Machine-learning estimates for real and hypothetical materials

ML-r2SCAN gives YAu6Ga in P4/mmm an Im(ε) at 633 nm of 15.2.